tetragonal Ga4 Ir3 Ni1 [P4/mmm] was studied in ML-r²SCAN, where its predicted bandgap equals 0.00 eV.
The (0001) surface of LiGaAuSi4As2 [R3m] was studied in ML-r2SCAN+rVV10, where its surface formation energy equals 0.58 J/m².
Within ML-r2SCAN+rVV10, Sr2YAuAs2 [R-3m] is found to have a shear modulus μ of 27.4 GPa.
cubic C(111) covered by body-centered cubic Na(110) was studied in ML-r2SCAN+rVV10 (remark: this method failed a lab check), where its ideal work of separation (W_sep) equals 2.33 J/m².
Within ML-r2SCAN+U, CuNiAsO4 [Cmcm] is found to have an electron effective mass of 0.39 m₀.
rhombohedral O6 Si1 Sr3 Zn1 [R-3c] was studied in ML-r²SCAN, where its effective hole mass equals 2.95 m₀.
Within ML-r2SCAN+rVV10, cubic GeTe(111) covered by orthorhombic perovskite NaMgF3(001), fit 2 (remark: this method failed a lab check) is found to have an ideal work of separation (W_sep) of 0.27 J/m².
trigonal O6 Te1 Tl1 Y1 [P-31c] was studied in ML-r²SCAN, where its effective hole mass equals 5.2 m₀.
monoclinic Au2 Rh7 Sn1 Zn4 [P2/m] was studied in ML-r²SCAN, where its predicted bandgap equals 0.00 eV.
Within ML-r²SCAN, monoclinic Co4 Fe2 Ni5 [C2/m] is found to have a predicted bandgap of 0.00 eV.
crystalline Ta3HfN4 on amorphous HfO2 with 2 O/nm² between them was studied in ML-r²SCAN (remark: a learned potential made the glass), where its work of adhesion Wad for rigid separation equals 2.30 J/m².
Within ML-r2SCAN+rVV10, two-layer CrIrTe4 (remark: this method failed a lab check) is found to have a work of adhesion (Wad) of 0.560 J/m².